ML-RPBE gives the (210) surface of FSi2 (Pm-3m) a DFT-RPBE adsorption energy E$_{ads}$ of H of -0.19 eV.
ML-RPBE predicts that the (100) face of VPd$_{2}$Pt (P4/mmm, tetragonal) has a CH$_{3}$ adsorption energy using the revised PBE functional of Hammer, Hansen and Nørskov of 0.63 eV.
an ML model of the study of adsorption in HSE06+D4 (starting from r2SCAN's structures) predicts that the (311) face of Co$_{6}$Mg$_{23}$ (Fm-3m, cubic) has an adsorption energy E$_{ads}$ of CO calculated using HSE06 with the D4 dispersion correction of -2.29 eV.
an ML model of the study of adsorption in HSE06 (starting from r2SCAN's structures) gives the (010) face of Sr$_{3}$GaN$_{3}$ (P2$_{1}$, monoclinic) an energy of sulfur adsorption with the Heyd–Scuseria–Ernzerhof (HSE06) functional of -1.89 eV.
ML-DFT (r2SCAN) gives the (100) surface of ZrC (Fm-3m) an O adsorption energy (r2SCAN) of -0.19 eV.
ML-DFT (r2SCAN) predicts that the (001) face of MgNi$_{2}$P$_{4}$ (Fddd, orthorhombic) has an O adsorption energy (r2SCAN) of -0.57 eV.
ML-DFT (r2SCAN) predicts that the (210) face of HfRhAs (Pnma, orthorhombic) has an O adsorption energy (r2SCAN) of -1.01 eV.
an ML model of the study of adsorption in HSE06+D4 (starting from r2SCAN's structures) predicts that the (01-13) face of Ti$_{3}$ZnP$_{2}$BN$_{2}$ (P-3m1, trigonal) has an adsorption energy E$_{ads}$ of OH calculated using HSE06 with the D4 dispersion correction of -1.31 eV.